Estimated by a model fitted to DFT

ML-r²SCAN+rVV10 run on Nb(110) [Im-3m] covered by HfMo2(110) [Fd-3m] finished: work of interfacial separation = 4.5 J/m^2
ML-r²SCAN+rVV10 run on Ba3V2O8(0001) [R-3m] covered by Ag3Sn(001) [Pmmn] (remark: this method failed a lab check: work of separation) finished: work of interfacial separation = 0.6 J/m^2
ML-r²SCAN+rVV10 run on NbPd3(001) [I4/mmm] covered by ThRh3(100) [Pm-3m] finished: work of interfacial separation = 6.9 J/m^2
ML-r²SCAN+rVV10 run on C2/c Pd5B2(100) on Ima2 Ca2Al2O5(010) (remark: this method failed a lab check: work of separation) finished: work of interfacial separation = 1.4 J/m^2